This document contains no calculations or measurements, only machine-learned estimates of what each named method would give. Some random noise has been added.

Note that the ML-predicted HSE06 binding energy (cost of moving the two defects far apart, all species neutral) for a complex of Mn substituting for La and one Ti atom in an interstitial position at nearest-neighbour separation in La2O3 is 3.5 eV.
The entry for one Mg atom in place of a host Si atom paired with the Pt_i defect at nearest-neighbour distance in SiO2 (P3221) records the ML-predicted HSE06 neutral complex binding energy as about 6.8 eV.
Result for the 1NN complex of the F-on-C substitution with substitutional F on the C site in 3C-SiC, ML-predicted HSE06 level, neutral complex binding energy: 1.7 eV.
The table lists the ML-predicted HSE06 pair binding energy for C substituting for Te as a nearest neighbour of Co substituting for Zn in ZnTe (remark: all defects neutral) as about 2.3 eV.
The defect-defect binding energy obtained with ML-predicted HSE06 for Fe at an interstitial site and Cr occupying one In site side by side in zinc-blende InP (remark: all defects neutral) is 1.29 eV.
Our ML-predicted HSE06 estimate of the binding energy (energy released when two neutral defects form a neutral pair) for the Pt_i defect immediately neighbouring one Hf atom in an interstitial position in bulk 2H-MoS2 is about 0.6 eV.
The pair binding energy (energy of the isolated neutral defects minus that of the neutral pair) obtained with ML-predicted HSE06 for the Br_N substitutional defect adjacent to Cl substituting for N in bulk hexagonal BN is 3.2 eV.
Evaluating the binding energy (separated minus paired, all defects neutral) for Se at a site normally held by O as a nearest neighbour of the As_O substitutional defect in monoclinic ZrO2 with ML-predicted HSE06 gives 0.0 eV.
For a single P atom replacing O as a nearest neighbour of a single La atom replacing Mg in rock-salt MgO, the ML-predicted HSE06 neutral-pair binding energy (positive when the pair is more stable than its separate neutral parts) is about 4.3 eV.
ML-predicted HSE06 defect-pair binding energy for bulk hexagonal BN containing one Si atom in place of a host N atom and the Si-on-N substitution as nearest neighbours (remark: all defects neutral): 1.3 eV.
The pair binding strength (energy by which the neutral pair lies below its separate neutral constituents) that ML-predicted HSE06 assigns to the 1NN complex of Sb occupying one O site with interstitial Cu in SiO2 is 3.5 eV.
Applied to Si on the P sublattice next to a single Cu interstitial in zinc-blende GaP, ML-predicted HSE06 gives the pairing energy (isolated neutral defects minus neutral pair, positive if bound) as 2.03 eV.
System: the first-neighbour pair formed by Pt on the La sublattice and a single La vacancy in La2O3; functional: ML-predicted HSE06; defect-pair binding energy (all species neutral, positive for attraction): about -0.5 eV.
According to ML-predicted HSE06, the neutral complex binding energy for the V_Mo defect as a nearest neighbour of a single Cu atom replacing Mo in bulk 2H-MoS2 equals 0.9 eV.
The ML-predicted HSE06 functional places the pair binding strength (energy by which the neutral pair lies below its separate neutral constituents) for a defect pair in bulk hexagonal BN with the B vacancy next to Y occupying one B site at 4.2 eV.
The ML-predicted HSE06 result for the neutral complex binding energy of a single F atom replacing O and the Ge-on-La substitution in adjacent positions in the LaAlO3 lattice is 1.2 eV.
According to ML-predicted HSE06, the binding energy (neutral pair relative to its separate neutral parts, positive if bound) for substitutional O on the S site and Nb substituting for Zn side by side in ZnS (F-43m) equals 1.7 eV.
